# Predictions of a model fitted to DFT for known or invented materials (not first-principles results)

We ran an ML model of a dielectric-dependent hybrid with spin–orbit coupling on the Na0.5Ag0.5NbO3/LaAl0.75In0.25O3 heterojunction on a (001) SrTiO3 substrate (remark: this method failed a lab check) and found that its valence-band edge of Na0.5Ag0.5NbO3 above that of LaAl0.75In0.25O3 is 0.9 eV.
When orthorhombic Co3MnO4 in No. 31 is calculated with ML-r²SCAN+U+rVV10 (remark: without LO-TO splitting), the maximum zone-center phonon frequency (no LO-TO splitting) is 585 cm⁻¹.
When triclinic NH4Li(NH3)4PNH2O3·NH3 in No. 2 is calculated with ML-r²SCAN+rVV10, the electron effective mass is 0.6 m_0.
When monoclinic C10H13N5OS in No. 5 is calculated with ML-r²SCAN+rVV10, the effective mass of a hole (m*h) is 9 m_0.
When monoclinic K2Br3 in No. 15 is calculated with ML-r²SCAN and HSE06, the ε∞ is 2.9.
When orthorhombic Sc3Mo2Mn4Po3C6 in No. 63 is calculated with ML-DFT (PBEsol), the bulk modulus B is 99 GPa.
When monoclinic La6SbAs2N3 in No. 12 is calculated with ML-r2SCAN meta-GGA, the formation energy is -1.6 eV per atom.
When BL Ta2NiTe6 is calculated with ML-r²SCAN+rVV10 (remark: this method failed a lab check), the work of separation is 0.35 J/m2.
When glassy TeO2-TiO2-La2O3 (36.6 mol% TiO2 and 14.3 mol% La2O3, balance TeO2) is calculated with ML-r²SCAN+rVV10 (remark: a learned potential made the glass), the formation energy per atom (E_form) is -2.5 eV per atom.
We ran ML-r2SCAN meta-GGA on the (1-10) surface of triclinic Na2Mg(SeO4)2·2H2O in No. 2 and found that its valence band maximum below the vacuum level is 7.3 eV.
We ran ML-r2SCAN meta-GGA on hexagonal ScRh6Sn4 in No. 187 and found that its predicted band gap is 0.0 eV.
We ran ML-r2SCAN meta-GGA on monoclinic Ra2AcIrO6 in No. 12 and found that its bulk modulus B is 120 GPa.
When monoclinic B2NpO6 in No. 6 is calculated with ML-r²SCAN+U, the G is 23 GPa.
We ran ML-r2SCAN meta-GGA on tetragonal CuMg2AlSe4 in No. 121 and found that its effective mass of a hole (m*h) is 2.5 m_0.
When tetragonal Zr2Sc5Ta2Ga5Mo2 in No. 99 is calculated with ML-r2SCAN meta-GGA, the bulk modulus B is 112 GPa.
When the (10-17) surface of rhombohedral Y2Ir3Cu in No. 166 is calculated with ML-r2SCAN meta-GGA, the surface formation energy is 1.9 J/m2.
We ran ML-r²SCAN+rVV10 on amorphous Sn33Ge22Ag45 (remark: a learned potential made the glass) and found that its modulus of elasticity in tension is 49 GPa.
We ran ML-HSE06 with spin–orbit coupling on the InGaAs (In content 25%)/Al0.1875Ga0.8125As0.625Sb0.375 heterojunction on a (001) InP substrate (remark: this method failed a lab check) and found that its conduction-band edge of Al0.1875Ga0.8125As0.625Sb0.375 above that of In0.25Ga0.75As is 0.5 eV.
When the V_N defect in orthorhombic Ti2SiN4 in No. 62 (defect formation energy minimized over growth conditions) is calculated with ML-r²SCAN with HSE06 band edges (remark: further charges may be stable), the formation energy with the Fermi level at midgap is 0.2 eV.
We ran ML-r²SCAN+rVV10 with HSE06 band edges on Pt (001) on a rutile-structured TiO2 (101) substrate and found that its barrier height ΦBn is 1.0 eV.
We ran ML-r²SCAN on a learned potential's paths on diffusion of interstitial germanium in monoclinic Rb2Y6Ag2Ge3O17 in No. 14 (ion charge: 1, path: the easiest) and found that its migration barrier is 1.0 eV.
We ran ML-r2SCAN meta-GGA on hexagonal CaMgCu in No. 189 and found that its predicted band gap is 0.0 eV.
We ran ML-r2SCAN meta-GGA on the (001) surface of Ru4AlSi3 in P4/mmm and found that its adsorption energy E_ads of N at the r2SCAN level is -0.1 eV.
We ran ML-r2SCAN meta-GGA on the (001) surface of tetragonal Co2CrGe in No. 139 and found that its work function Φ is 4.3 eV.
We ran ML-r²SCAN+rVV10 on PbI2 (0001) deposited on monoclinic BiVO4 (010) (remark: this method failed a lab check) and found that its work of separation is 0.3 J/m2.
We ran ML-r²SCAN+rVV10 on orthorhombic Sr2Ga2O5 in No. 46 and found that its G is 62 GPa.
When triclinic AlInH2S4 in No. 2 is calculated with ML-r²SCAN+U, the effective mass of a hole (m*h) is 2.1 m_0.
When Cd vacancy in Li2CdSnTe4 in I-42m is calculated with ML-r²SCAN+rVV10 with HSE06 band edges (remark: further charges may be stable), the (0/-1) CTL above the VBM is 0.6 eV.
When orthorhombic Sr2AlZn3Au6 in No. 74 is calculated with ML-r²SCAN+rVV10, the bulk modulus B is 88 GPa.
We ran an ML model of a dielectric-dependent hybrid with spin–orbit coupling on the LaSc0.5In0.5O3/La0.5Bi0.5In0.5Lu0.5O3 heterojunction on a (001) PrScO3 substrate (remark: this method failed a lab check) and found that its conduction-band edge of La0.5Bi0.5In0.5Lu0.5O3 above that of LaSc0.5In0.5O3 is -1.6 eV.
We ran ML-r2SCAN meta-GGA on tetragonal Rh2Bi in No. 139 and found that its bulk modulus B is 156 GPa.
We ran ML-r2SCAN meta-GGA on the (31-2) surface of monoclinic Na5Sc12N20 in No. 12 and found that its surface formation energy is 0.8 J/m2.